Machine-learning estimates, not calculations

When a complex of substitutional Cd on the Hf site and Nb on the Hf sublattice at nearest-neighbour separation in monoclinic HfO2 [P21/c] is calculated with surrogate HSE06, the binding energy associated with Cd_Hf(-2) + Nb_Hf(0) → Cd_Hf–Nb_Hf(-2) is 0.17 eV.